* Rb2ScF5 [C2/m]: ML-HSE06 predicted band gap E_g 8.9 eV
* Ba2MnSnS5 [Cmc2_1]: ML-HSE06 predicted band gap E_g 1.1 eV
* Tl2In2SeS3 [Fmm2]: ML-HSE06 predicted band gap E_g 1.3 eV
* Cs2Na4YH9 [Fm-3m]: ML-HSE06 predicted band gap E_g 3.9 eV
* Hg2Nb2Se7 [Fd-3m]: an ML model of an optimally tuned hybrid with spin-orbit coupling predicted band gap E_g 0.4 eV
* Ca4Hf2SiO10 [Pna21]: ML-HSE06 predicted band gap E_g 6.0 eV
* Ac3Bi9P4Se18S6 [P-1]: ML-DD-r²SCANH with spin-orbit coupling predicted band gap E_g 1.6 eV
* LiAlSi2C3 [P4_2/mmc]: ML-HSE06 predicted band gap E_g 1.6 eV
* Y5SbTe4 [I4/m]: ML-HSE06 predicted band gap E_g 0.0 eV
* Ac3La3Ag6As8 [P3]: ML-G0W0 with spin-orbit coupling predicted band gap E_g 0.8 eV
* KBi2Cl7 [P-1]: ML-HSE06 predicted band gap E_g 4.4 eV
* KBa7(O2)8 [Fmm2]: ML-PBE0 predicted band gap E_g 1.9 eV
* USb2O6 [C2/m]: ML-HSE06 predicted band gap E_g 2.6 eV
* Na2HgCdF8 [P-1]: ML-HSE06 predicted band gap E_g 1.3 eV
* K2P3 [P-3m1]: ML-HSEsol predicted band gap E_g 1.3 eV
* SrAl2TeO6 [C2/c]: ML-DD-r²SCANH with spin-orbit coupling predicted band gap E_g 6.0 eV
* Tm(SO4)(OH) [P21/c]: ML-HSE06 (remark: 4f levels left out) predicted band gap E_g 7.9 eV
* Sc2S3 [Fddd]: ML-GW (G0W0 from HSE06) predicted band gap E_g 2.6 eV
* Ca3Bi2Se6 [R-3]: ML-HSE06 predicted band gap E_g 2.0 eV
* Ta3SeIBr6 [P3m1]: ML-HSE06 predicted band gap E_g 1.5 eV
* α-Ti3SiC2: ML-HSE06 predicted band gap E_g 0.0 eV
* Cs2Eu4Sc2As2O3 [Pmmm]: ML-HSE06 predicted band gap E_g 0.3 eV
* N40H24S2 [P-1]: ML-HSE06 predicted band gap E_g 5.0 eV
* GeSi3C4 [P-4m2]: ML-HSE06 predicted band gap E_g 2.3 eV